# Values estimated by a neural network for known or invented materials (not simulated directly)

formula  symmetry  theory  result
SrSc2S4  P21/m, monoclinic  ML-r2SCAN  vibrational free energy (50 K) 39 meV/atom
CaAl12  I4/mmm, tetragonal  ML-r2SCAN  vibrational free energy (50 K) 40 meV/atom
La3Cu4Sn4  Immm, orthorhombic  ML-r2SCAN  reflectance (633 nm) 48 %
La3Cu2Ga4  C2/m, monoclinic  ML-r2SCAN  density 6.7 g/cm³